Ba2Cr3Sb2N2O9 (space group I4, tetragonal) by ML-r²SCAN+rVV10 => electron effective mass 2.3 mₑ
K2PuBiS4 (potassium plutonium bismuth sulfide) (space group P2/m, monoclinic) by ML-r²SCAN+rVV10 => electron effective mass 12 mₑ
CaSiGe2O7 (space group P2_12_12_1, orthorhombic) by ML-r²SCAN => electron effective mass 0.4 mₑ
Zr2H9AsN4O4S (space group P-1) by ML-r²SCAN+rVV10 => electron effective mass 4 mₑ
InAlP2S8 (space group P222) by ML-r²SCAN+rVV10 => electron effective mass 4 mₑ
TaTiBiAuO6 (space group Pm) by ML-r²SCAN+U => electron effective mass 0.9 mₑ
BiZnNbO6 (bismuth zinc niobium oxide) (space group P-42_1m, tetragonal) by ML-r²SCAN => electron effective mass 0.4 mₑ
NiFe2Cl6Br2 (space group C2/c, monoclinic) by ML-r²SCAN+U+rVV10 => electron effective mass 21 mₑ
CsSeOI5 (space group P21/c) by ML-r²SCAN => electron effective mass 0.8 mₑ
CeVTe2Cl6O2F8 (space group C2/c, monoclinic) by ML-r²SCAN+rVV10 => electron effective mass 40 mₑ
K2MoSe4 (potassium molybdenum selenide) (space group Pnma, orthorhombic) by ML-r²SCAN+rVV10 => electron effective mass 1.0 mₑ
Cs3RbSc3GaSn3Te11 (space group P2_1, monoclinic) by ML-r²SCAN+rVV10 => electron effective mass 0.8 mₑ
Rb7Gd6Np2SnS20 (space group Imm2, orthorhombic) by ML-r²SCAN+rVV10 => electron effective mass 7 mₑ
Na2LuNpS4 (space group P2/m) by ML-r²SCAN+rVV10 => electron effective mass 0.5 mₑ
Tl2BaCeS4 (space group P2/m) by ML-r²SCAN+rVV10 => electron effective mass 20 mₑ
Ca9Mn6In2Te6F30 (space group P63/m) by ML-r²SCAN+U => electron effective mass 5 mₑ